Calculated results with some random noise added

Formula, Space group, Case, Functional, Result
germanium, -, "Ag hopping between interstitial positions, singly positive", approximate HSE06, E_mig for 3D diffusion 0.04 eV
WS2, P63/mmc, "Cu migration by the interstitial mechanism, bulk 2H, charge +1", approximate r2SCAN, ΔEm for migration in the (0 0 1) plane 0.19 eV